Predictions of a model fitted to DFT (not simulated directly).

Formula	Space group	System	Method	Result
Sc5Se4O	I4/m	(001) facet	ML-r2SCAN	workfunction 2.85 eV
LaV3W3MoS14	P-6	(0001) surface	ML-r2SCAN+rVV10	surface energy γ 0.79 J/m²